Learned estimates of DFT results.

| Compound | Symmetry | Theory | Transverse elastic wave velocity v_t [km s⁻¹] |
|---|---|---|---|
| hexagonal Ti3Rh2IrAl3 | P-62m, no. 189 | ML-r²SCAN | 3.1 |
| trigonal Hf6MgTa2Co6Au2 | P-31m, no. 162 | ML-r²SCAN | 2.2 |
| monoclinic FeMoCu | C2/m, no. 12 | ML-r²SCAN | 2.9 |
| tetragonal Y2Pt3CuO4 | P-4m2, no. 115 | ML-r²SCAN | 1.9 |
| Sr3Sc9Ni44Ge16 | P63/mmc | ML-r²SCAN | 2.9 |
| trigonal Y3WN5 | P3_121, no. 152 | ML-r²SCAN | 3.3 |
| orthorhombic Au5Fe6Al | Immm, no. 71 | ML-r²SCAN | 1.9 |
| Zr4MgGeC2 | Cmm2 | ML-r²SCAN | 3.6 |
| IrPTe | P21/c | ML-r²SCAN | 3.1 |
| rhombohedral ordered MgTe0.8S0.2 | R3m, no. 160 | ML-r²SCAN | 2.0 |
| FeCa2F6 | P-1 | ML-r2SCAN+U+rVV10 | 3.1 |
| Ni3S2 | R32 | ML-r²SCAN | 3.3 |
| orthorhombic Bi2CuCoO6 | Pnma, no. 62 | ML-r2SCAN+U | 2.5 |
| BaPd2Ga8 | C2/m | ML-r²SCAN | 2.2 |
| tetragonal Sr2Pd4AgSi3 | P-4m2, no. 115 | ML-r²SCAN | 2.0 |
| PuSbO5 | Fm-3m | ML-r2SCAN+U | 3.5 |